Surrogate-model predictions

With surrogate HSE06, we obtain for the first-neighbour pair formed by one Se atom in place of a host O atom and the Ba_Hf substitutional defect in monoclinic HfO2 a E_B (neutral) of 2.68 eV.